Machine-learning estimates, not calculations

estimated HSE06 predicts that the nearest-neighbour configuration of a single N interstitial and substitutional B on the C site in 4H-SiC has a pair binding energy at total charge -1 of 0.47 eV.
estimated r2SCAN gives C_P + V_P complex in the +2 charge state in InP (zinc-blende) a diffusion barrier of 2.29 eV.
ML-predicted HSE06 predicts that Ti on Y's site next to interstitial Na in bixbyite Y2O3 has an equilibrium binding energy at mid-gap of 0.15 eV.
estimated HSE06 predicts that a nearest-neighbor pair of Sb on the Hf site and substitutional S on the O sublattice in zircon-type HfSiO4 (remark: shallow levels aren't counted) has an energy of the -1/-2 transition above the valence band top of 6.4 eV.
ML-predicted HSE06 gives the F-on-C substitution adjacent to one H atom in an interstitial position in diamond (C) (remark: shallow levels aren't counted) a transition level for -1/-2 relative to the VBM of 4.83 eV.
ML-estimated HSE06 gives a N interstitial beside Ba in place of one Hf atom in monoclinic HfO2 a complex binding energy, Ba_Hf(-2) + N_i(-1) → Ba_Hf–N_i(-3) of 0.1 eV.
ML-estimated HSE06 gives the As_Si-Zr_Si pair in β-Si3N4 (remark: shallow levels aren't counted) a position of the -1/-2 level above the VBM of 4.71 eV.
ML-predicted HSE06 gives a single Ga interstitial immediately neighbouring F at an interstitial site in monoclinic Ga2O3 a binding energy with the Fermi level at mid-gap of 1.74 eV.